At the ML-r²SCAN level, amorphous B87Sr8Sn5 oxide (remark: a learned potential made the glass) shows a static relative permittivity of 5.03.
According to ML-r²SCAN, amorphous Sb85Ti15 oxide (remark: a learned potential made the glass) has a static relative permittivity of 16.4.
According to ML-r²SCAN, silicon yttrium oxynitride glass (Si0.63Y0.37O0.726N0.726) (remark: a learned potential made the glass) has a static relative permittivity of 12.3.
At the ML-r²SCAN level, amorphous Si38Y28Ca17In17 oxide (remark: a learned potential made the glass) shows a static relative permittivity of 11.5.
According to ML-r²SCAN, amorphous P12W7Se81 (remark: a learned potential made the glass) has a static relative permittivity of 10.0.
According to ML-r²SCAN, Zn0.9B0.1Ox glass (remark: a learned potential made the glass) has a static relative permittivity of 11.5.
At the ML-r²SCAN level, amorphous Sb37As13S38Se12 (remark: a learned potential made the glass) shows a static relative permittivity of 21.5.
According to ML-r²SCAN, Bi0.43Ge0.32Al0.19Ta0.06Ox glass (remark: a learned potential made the glass) has a static relative permittivity of 16.2.
At the ML-r²SCAN level, S0.53Hf0.26Se0.21 glass (remark: a learned potential made the glass) shows a static relative permittivity of 14.8.
At the ML-r²SCAN level, amorphous In68P22Ba10 oxide (remark: a learned potential made the glass) shows a static relative permittivity of 13.1.
At the ML-r²SCAN level, amorphous Si71Zn20Al9 oxide (remark: a learned potential made the glass) shows a static relative permittivity of 5.21.
According to ML-r²SCAN, B0.4Al0.26In0.23P0.11Ox glass (remark: a learned potential made the glass) has a static relative permittivity of 7.34.